These notes report only estimates from a machine-learned model of what the named methods would give, not calculations or measurements. Some random noise has been added.

The table lists the ML-estimated r2SCAN segregation energy (final minus initial energy as the dopant leaves the semiconductor interior for the best interface site) for the Bi_Ge substitutional defect where TaGe2 (CrSi2 type) meets Ge(111) (remark: an idealized interface) as -1.19 eV.
For the best-site segregation energy for Pt at an interstitial site at the Si(111) face beneath a layer of NbPt2 (relaxed from COD 1523673) (remark: an idealized interface), the ML-estimated r2SCAN value is -1.7 eV.
The ML-estimated r2SCAN value of the segregation energy (best interface site versus semiconductor bulk, negative values favour pile-up) for one C atom in an interstitial position placed at the PtGe2 (CaCl2 type)-on-Ge(001) interface (remark: an idealized interface) is -2.3 eV.
System: an interstitial H atom at the junction of TiSi and SiGe(001) (remark: an idealized interface); functional: ML-estimated r2SCAN; dopant segregation energy: -1.4 eV.
For a system consisting of Ta2AlC on Si(111) with an extra Ni atom between lattice sites at the interface (remark: an idealized interface), the ML-estimated r2SCAN dopant segregation energy (best interface site relative to the semiconductor interior, negative if the interface is preferred) is about -1.8 eV.
Evaluating the segregation energy (energy change on moving the dopant from inside the semiconductor to its most stable interface site) for an extra Ti atom between lattice sites at the interface of VSi2 (CrSi2 type) on Si(110) (remark: an idealized interface) with ML-estimated r2SCAN gives -2.5 eV.
We report the ML-estimated r2SCAN segregation energy (best interface site versus semiconductor bulk, negative values favour pile-up) for the amorphous Al0.8Y0.2O1.5/Ge(001) interface with N at a site normally held by Ge (remark: an idealized interface; a learned potential made the glass) as -1.9 eV.
Applied to a single Ge atom replacing Si placed at the RhSn2-on-Si(001) interface (remark: an idealized interface), ML-estimated r2SCAN gives the dopant segregation energy (best interface site relative to the semiconductor interior, negative if the interface is preferred) as 0.02 eV.
